Please note that all values here are machine-learned estimates of the indicated method's results, not actual calculations or measurements. Some random noise has been added.

For the Os(0001)/rutile-structured TiO2(100) junction incorporating O impurities at 3.0e14 cm⁻² (remark: not checked against measurements), the relaxed separation energy per unit area at the ML-predicted r²SCAN level of theory is 0.7 J/m2.
Within the ML-predicted r²SCAN approximation, the segregation energy (negative when the best interface site is more stable than a site inside the semiconductor) for Be at a site normally held by Ge where TaN (rock salt) meets Ge(111) (remark: an idealized interface) takes the value -0.84 eV.
Checked the ML-predicted r²SCAN segregation energy per dopant atom for the Nb_i defect at the interface of Si(100) with an overlayer of TiO2 (remark: an idealized interface; a learned potential made the glass) and got -0.1 eV.
Going by ML-predicted HSE, the E_bind (positive = bound) for neutral defects for the Co(i)–O(i) center in Si should be 0.3 eV.
Method: ML-predicted HSE; property: binding energy of the complex for neutral defects (positive = bound); structure: the complex formed by silicon at the gallium position and beryllium at the indium position in CuAu-I ordered InGaAs2 (long-range-ordered alloy); value: 0.8 eV.
If ML-predicted r²SCAN is used for C49-structured TiSi2(111) covered first with H at 0.86 monolayer coverage and then with Ag(111) (remark: not checked against measurements), the resulting relaxed work of adhesion is 0.6 J/m2.
Method: ML-predicted HSE; property: binding energy (positive if they attract) (between neutral defects); structure: substitutional P on the Ga site neighboring substitutional C on the Sb site in gallium antimonide; value: 0.67 eV.
